Machine-learning estimates, not calculations

surrogate r²SCAN+rVV10 gives Pnma SrCaSi(100) on I-42d SiO2(101) an interfacial work of separation of 2.23 J m-2.
surrogate r²SCAN+rVV10 gives rhombohedral MgPdF6(0001) with an orthorhombic TiGe2(010) overlayer (remark: this method failed a lab check: work of separation) an interfacial work of separation of 3.15 J m-2.
surrogate r²SCAN+rVV10 gives P4/mmm TiAlN2(001) [rock salt (100)] on I4/mcm Ni2B(211) an interfacial work of separation of 3.05 J m-2.
surrogate r²SCAN+rVV10 predicts that cubic GeTe(100) with a tetragonal Nb4N5(100) overlayer (remark: this method failed a lab check: work of separation) has an interfacial work of separation of 1.17 J m-2.
surrogate r²SCAN+rVV10 predicts that trigonal AlPO4(10-10) with a tetragonal Hf3Ge2(110) overlayer (remark: this method failed a lab check: work of separation) has an interfacial work of separation of 1.61 J m-2.
surrogate r²SCAN+rVV10 gives Fe(110) on Al-ended V2AlC(0001) (211 MAX structure) (remark: this method has passed no lab check, and failed one on pairs that react) an interfacial work of separation of 4.09 J m-2.
surrogate r²SCAN+rVV10 gives δ-Ni2Si(001) with a TiSi2(111) [Fddd] overlayer an interfacial work of separation of 3.36 J m-2.
surrogate r²SCAN+rVV10 gives cubic ZnSe(110) with a monoclinic Ba2ZnO3(001) overlayer an interfacial work of separation of 1.22 J m-2.
surrogate r²SCAN+rVV10 gives trigonal PtSe2(0001) with a tetragonal MnIr(112) overlayer an interfacial work of separation of 1.64 J m-2.
surrogate r²SCAN+rVV10 gives I41/amd Sn(100) on P-62m TaN(10-10) an interfacial work of separation of 2.46 J m-2.
surrogate r²SCAN+rVV10 gives the interface between La(001) and N-ended Ta2N(−12−11) (remark: this method has passed no lab check, and failed one on pairs that react) an interfacial work of separation of 2.64 J m-2.
surrogate r²SCAN+rVV10 gives hexagonal SrAgP(10-12) with an orthorhombic Ti3B4(001) overlayer (remark: this method failed a lab check: work of separation) an interfacial work of separation of 1.87 J m-2.
surrogate r²SCAN+rVV10 gives hexagonal MoTe2(0001) with a rock-salt TbTe(100) overlayer (remark: this method failed a lab check: work of separation) an interfacial work of separation of 0.56 J m-2.
surrogate r²SCAN+rVV10 predicts that tetragonal BaS3(101) with a trigonal ZrTe2(0001) overlayer (remark: this method failed a lab check: work of separation) has an interfacial work of separation of 0.32 J m-2.
surrogate r²SCAN+rVV10 predicts that L12 Ni3Si(111) with a tetragonal CoPt(001) overlayer has an interfacial work of separation of 4.37 J m-2.
surrogate r²SCAN+rVV10 predicts that Fm-3m ScAs(100) on P-3m1 TiTe2(0001) has an interfacial work of separation of 0.43 J m-2.
surrogate r²SCAN+rVV10 predicts that cubic RuAl(100) with a cubic SrPd2(100) overlayer has an interfacial work of separation of 3.17 J m-2.
surrogate r²SCAN+rVV10 predicts that tetragonal Pd4S(100) with a cubic Pd3Sn(110) overlayer has an interfacial work of separation of 3.08 J m-2.
surrogate r²SCAN+rVV10 gives trigonal CaI2(0001) with an α-SrUO4(01-12) overlayer an interfacial work of separation of 0.23 J m-2.
surrogate r²SCAN+rVV10 gives tetragonal Sr2Nb5O9(001) with a tetragonal V5Si3(100) overlayer an interfacial work of separation of 2.32 J m-2.
surrogate r²SCAN+rVV10 gives orthorhombic antiperovskite Sr3SiO(010) with a tetragonal YB4(001) overlayer (remark: this method failed a lab check: work of separation) an interfacial work of separation of 2.84 J m-2.
surrogate r²SCAN+rVV10 gives β-Mo2N(001) with an orthorhombic YSi(001) overlayer an interfacial work of separation of 2.46 J m-2.
surrogate r²SCAN+rVV10 predicts that cubic Rb2PtCl6(111) with an orthorhombic ZrPtGe(001) overlayer (remark: this method failed a lab check: work of separation) has an interfacial work of separation of 0.93 J m-2.
surrogate r²SCAN+rVV10 gives F-43m LiAlSi(100) on Pnma SrHfO3(010) an interfacial work of separation of 2 J m-2.
surrogate r²SCAN+rVV10 gives L12 NbIr3(110) with a L10 NbIr(100) overlayer an interfacial work of separation of 7.21 J m-2.
surrogate r²SCAN+rVV10 gives cubic GaAs(110) with a tetragonal MoSi2(110) overlayer (remark: this method failed a lab check: work of separation) an interfacial work of separation of 1.44 J m-2.
surrogate r²SCAN+rVV10 predicts that P4/mmm MnPt(001) on P63/mcm Zr5Si3(10-10) has an interfacial work of separation of 3.6 J m-2.
surrogate r²SCAN+rVV10 gives I4/mcm Ta2B(101) on R-3m Sb(0001) an interfacial work of separation of 2.56 J m-2.
surrogate r²SCAN+rVV10 predicts that rhombohedral SmSI(0001) with a fluorite-type PtIn2(111) overlayer (remark: this method failed a lab check: work of separation) has an interfacial work of separation of 0.38 J m-2.
surrogate r²SCAN+rVV10 predicts that monoclinic Ni3Sn4(100) with a hexagonal WC(10-10) overlayer has an interfacial work of separation of 3.4 J m-2.
surrogate r²SCAN+rVV10 gives trigonal SrZn2P2(0001) with a hexagonal MgB2(10-10) overlayer (remark: this method failed a lab check: work of separation) an interfacial work of separation of 1.88 J m-2.
surrogate r²SCAN+rVV10 predicts that hexagonal Ti2GaC(0001) with a bcc V(110) overlayer has an interfacial work of separation of 4.5 J m-2.